Approximate values from a learned model for real and hypothetical materials (not calculations)

Crystal, Functional, Remark, Φ_Bn [eV]
Lu₅Si₃/H-terminated diamond(111), ML-r2SCAN with HSE06 band edges, this method failed a lab check, 4.31
Rh₃Se₈/BeTe(110), ML-r2SCAN with HSE06 band edges, this method failed a lab check, 1.99
YAu/Si(001), ML-r2SCAN with HSE06 band edges, this method failed a lab check, 0.11
ScRh/6H-SiC(000-1), ML-r2SCAN with HSE06 band edges, this method failed a lab check, 1.58
MnSi/O-terminated diamond(110), ML-r2SCAN with HSE06 band edges, this method failed a lab check, 3.19
Ni₂Ge/ZnO(0001), ML-r2SCAN with HSE06 band edges, this method failed a lab check, 0.18
La₂Sb/3C-SiC(001), ML-r2SCAN with HSE06 band edges, this method failed a lab check, 0.45
NbSn₂/ZnO(0001), ML-r2SCAN with HSE06 band edges, this method failed a lab check, -0.66
SrSi/β-Ga₂O₃(001), ML-r2SCAN with HSE06 band edges, this method failed a lab check, -0.16
Ni₃Sn₄/Ge(110), ML-r2SCAN with HSE06 band edges, this method failed a lab check, 0.63
V₂B₃/Si(111), ML-r2SCAN with HSE06 band edges, this method failed a lab check, 0.57
Ta₂AlC/β-Ga₂O₃(100), ML-r2SCAN with HSE06 band edges, this method failed a lab check, 0.10
MgAu/H-terminated diamond(111), ML-r2SCAN with HSE06 band edges, this method failed a lab check, 4.60
Re3B on AlGaN2(0001), ML-r2SCAN with HSE06 band edges, this method failed a lab check, 1.71
LaC₂/InP(001), ML-r2SCAN with HSE06 band edges, this method failed a lab check, 0.03
PdSb₂/AlGaN₂(10-10), ML-r2SCAN with HSE06 band edges, this method failed a lab check, 1.97